Estimates for ideal, clean interfaces

estimated r2SCAN+rVV10 predicts that P63/mmc Cr2AlC(0001) on I4/mmm MoSi2(110) has an interface separation energy of 5.02 J m-2.

estimated r2SCAN+rVV10 gives the TmAu(110)/Ru4Si3(010) interface an interface separation energy of 3.26 J m-2.

estimated r2SCAN+rVV10 predicts that the BaAgP(0001)/Pr2O2Te(101) interface has an interface separation energy of 0.92 J m-2.

estimated r2SCAN+rVV10 gives the Zr2Se(100)/Cu6Sn5(001) interface an interface separation energy of 1.74 J m-2.

estimated r2SCAN+rVV10 gives the SrAgP(10-12)/KCuO2(010) interface an interface separation energy of 0.91 J m-2.

estimated r2SCAN+rVV10 gives the Pt(100)/Ni2Ge(001) interface an interface separation energy of 4.13 J m-2.

estimated r2SCAN+rVV10 gives Zr(0001) on Pt-ended PtCoO2(0001) (delafossite structure) (remark: this method has passed no lab check, and failed one on pairs that react) a work of interfacial separation per unit area of 6.91 J m-2.

estimated r2SCAN+rVV10 predicts that the Ir2P(100)/AlInN2(100) [wurtzite (11-20)] interface (remark: this method failed a lab check: work of separation) has an interface separation energy of 3.05 J m-2.

estimated r2SCAN+rVV10 gives the K(110)/BaO-terminated BaZrO3(001) interface (remark: this method failed a lab check: a work of adhesion's change between two substrates) a work of interfacial separation per unit area of 0.31 J m-2.

estimated r2SCAN+rVV10 predicts that the Pd3Te2(021)/PtCoO2(0001) interface has an interface separation energy of 3.75 J m-2.

estimated r2SCAN+rVV10 predicts that Pm-3m ZrRu(110) on P6/mmm LaZn5(11-21) has an interface separation energy of 2.99 J m-2.

estimated r2SCAN+rVV10 gives Pm-3m TmIn3(110) on Pnnm RuSb2(101) (remark: this method failed a lab check: work of separation) an interface separation energy of 2 J m-2.

estimated r2SCAN+rVV10 predicts that P63/mmc C(0001) on P-62m Pd2Si(10-10) has an interface separation energy of 0.49 J m-2.

estimated r2SCAN+rVV10 predicts that the K2PtS2(011)/AgCoO2(10-10) interface has an interface separation energy of 0.53 J m-2.

estimated r2SCAN+rVV10 predicts that Pm-3n V3Si(100) on Pbcn AlTaO4(010) (remark: this method failed a lab check: work of separation) has an interface separation energy of 2.16 J m-2.

estimated r2SCAN+rVV10 gives P42/nmc Nb4O5(100) on Cmcm Y3Ge4(001) an interface separation energy of 2.58 J m-2.

estimated r2SCAN+rVV10 gives the ThNi2(0001)/bcc W(100) interface an interface separation energy of 5.59 J m-2.

estimated r2SCAN+rVV10 gives the HoHg(100)/NbP(001) interface an interface separation energy of 3.46 J m-2.

estimated r2SCAN+rVV10 predicts that the CuTe(001)/Pt2Ge(10-10) interface has an interface separation energy of 0.97 J m-2.

estimated r2SCAN+rVV10 gives the LaCd(100)/TmIn3(100) interface an interface separation energy of 2.06 J m-2.

estimated r2SCAN+rVV10 predicts that the Au(001)/Na2O(111) interface (remark: this method failed a lab check: a work of adhesion's change between two substrates) has a work of interfacial separation per unit area of 0.74 J m-2.

estimated r2SCAN+rVV10 predicts that the YCu5(0001)/BaHCl(001) interface (remark: this method failed a lab check: work of separation) has an interface separation energy of 0.66 J m-2.

estimated r2SCAN+rVV10 gives the Zr2Se(100)/Tm(10-10) interface an interface separation energy of 2.29 J m-2.